Machine-learning estimates, not calculations

Calculations on P6/mmm TiB2(10-12) on P4/nmm LaSF(101) with ML-predicted r²SCAN+rVV10 (remark: this method failed a lab check: work of separation) yield a separation work of 1.55 J/m². With ML-predicted r²SCAN+rVV10, we obtain for Pm-3m ThRh3(111) on R-3m Bi2Te2Se(0001) (remark: this method failed a lab check: work of separation) a separation work of 1.62 J/m². With ML-predicted r²SCAN+rVV10, we obtain for the Pb(111)/CdSnAs2(101) interface (remark: this method failed a lab check: work of separation) a separation work of 0.73 J/m². With ML-predicted r²SCAN+rVV10, we obtain for the Ta2B(101)/WS2(0001) interface (remark: this method failed a lab check: work of separation) a separation work of 1.48 J/m². With ML-predicted r²SCAN+rVV10, we obtain for the Ti2AlN(0001)/PaIr3(110) interface a separation work of 5.75 J/m². Calculations on the LaZn(110)/Y2Ti2O7(110) interface with ML-predicted r²SCAN+rVV10 (remark: this method failed a lab check: work of separation) yield a separation work of 1.67 J/m². With ML-predicted r²SCAN+rVV10, we obtain for Im-3m W(110) on R3m CsGeI3(11-20) (remark: this method failed a lab check: work of separation) a separation work of 1.37 J/m². Calculations on the Fe(110)/hexagonal ZnS(10-10) [4H polytype] interface with ML-predicted r²SCAN+rVV10 (remark: this method failed a lab check: work of separation) yield a separation work of 1.73 J/m². With ML-predicted r²SCAN+rVV10, we obtain for the Rb3AuO(110)/P(010) interface a separation work of 0.37 J/m². With ML-predicted r²SCAN+rVV10, we obtain for the LaRh2(110)/YPtSb(110) interface (remark: this method failed a lab check: work of separation) a separation work of 2.44 J/m². With ML-predicted r²SCAN+rVV10, we obtain for the V(111)/TbZn(100) interface a separation work of 3.59 J/m². With ML-predicted r²SCAN+rVV10, we obtain for Zr(0001) on Nb-ended Nb2AlC(0001) (211 MAX structure) (remark: this method has passed no lab check, and failed one on pairs that react) an ideal work of separation (W_sep) of 4.56 J/m². Calculations on the NbB(001)/PdHg(101) interface with ML-predicted r²SCAN+rVV10 yield a separation work of 2.97 J/m². With ML-predicted r²SCAN+rVV10, we obtain for the Er(0001)/Mo2C(101) interface a separation work of 4.09 J/m². With ML-predicted r²SCAN+rVV10, we obtain for the Mo2GaC(10-12)/tetragonal HfO2(101) interface (remark: this method failed a lab check: work of separation) a separation work of 1.33 J/m². Calculations on the ZrSiS(001)/ZrGeO4(001) interface with ML-predicted r²SCAN+rVV10 (remark: this method failed a lab check: work of separation) yield a separation work of 1.26 J/m².